Rough figures, taken from calculations and perturbed at random.

If you need the association energy for Ta$_{Hf}$ (q = +1) + Vac$_{Zr}$ (q = -1) ⇌ (Ta$_{Hf}$-Vac$_{Zr}$) (q = 0) (energy released on pairing) for Ta on Hf's site next to a vacancy of Zr in HfZrO4 (Pc, an ordered alloy) (remark: the host may rearrange around Ta_Hf–v_Zr(0); Ta_Hf–v_Zr can rearrange into a lower defect; the host may rearrange around v_Zr(-1); v_Zr can rearrange into a lower defect), approximate HSE gives 0.69 eV.
In approximate r²SCAN, the diffusional activation energy associated with migration of the Pd$_{Ni}$–Vac$_{Ni}$ pair in fcc nickel is 1.9 eV.
Entry for vanadium migration by the interstitial mechanism in GaAs (F-43m, zinc-blende, charge +2, unpaired electrons: 3): approximate HSE energy barrier for three-dimensional migration = 1.4 eV.
Evaluating the E$_{mig}$ within the (0 0 1) plane for Ag migration by the interstitial mechanism in BeO (P63mc, wurtzite, charge 0, unpaired electrons: 1) with approximate HSE gives about 1.15 eV.
In approximate HSE, the association energy for neutral defects (energy released on pairing) associated with the Sb$_{Sn}$–Ta$_{Sn}$ center in rutile tin dioxide is about -0.6 eV.
For reference, the approximate HSE association energy for neutral defects (energy released on pairing) for the C$_{Si}$–P$_{Si}$ center in silicon-I is -0.42 eV.
Going by approximate HSE, the energy barrier for three-dimensional migration for diffusion of interstitial indium in rutile titanium dioxide (3+ charge state) (remark: In r2SCAN a form with the displaced host atom further from the guest, or the host further rearranged, lies up to 0.5 eV below the lowest compact form) should be 0.89 eV.
The approximate PBE0 prediction for the (+/0) CTL above the VBM of the Cu$_{Zn}$–Vac$_{Zn}$ center in wurtzite zinc oxide is 1.17 eV.
Note on Ba on ZnO(0001) (remark: this method failed its lab check): hole injection barrier with approximate r2SCAN with HSE06 band edges is 3.8 eV.
Question: For Pb in place of Ge or Si at the interface of Ge on Si(111) (1.95×10¹⁴ per cm²), what is the band alignment shift δ(E_Ge − E_Si) in approximate HSE? Answer: -0.02 eV.
Approximate r²SCAN E$_{seg}$ (relative to bulk GaAs) for interfacial As-site Bi in the Al$_{0.5}$Ga$_{0.5}$As/GaAs(001) heterostructure (incorporated dose: 1.56x10^14 at/cm2): about 0.01 eV.
For Tl_Ge or Tl_Si at the Si$_{0.5}$Ge$_{0.5}$/Ge(001) heterointerface (incorporated dose: 1.55x10^14 at/cm2) (remark: the alloy is an ordered stand-in), we find the approximate HSE E(impurity at interface) − E(impurity in bulk Ge) to be about 0.01 eV.
Based on approximate r2SCAN+rVV10 with HSE06 band edges, the electron injection barrier for Al(111) on ScPO4(100) (zircon structure) is estimated at about 1.5 eV.
The ΔSBH for electrons for substitutional In on Si site 2 (1 Ti, 3 Ge and 1 Si neighbors) in plane 1 of the amorphous Ti$_{0.33}$(Si,Ge)0.67/Si$_{0.5}$Ge$_{0.5}$ interface (sample 3), according to approximate r2SCAN (VASP, relaxed, spin orbit: False), is 0.45 eV.
For Cu$_3$AsS$_4$(110) grown on ScN(100), the valence band offset ΔE$_v$ (positive if lower in ScN) expected from approximate r2SCAN+rVV10 with HSE06 band edges is about 0.3 eV.
This section concerns migration of the Ga$_{W}$–Vac$_{W}$ pair in bcc tungsten, whose single-vacancy formation energy in approximate r²SCAN is about 3.35 eV.
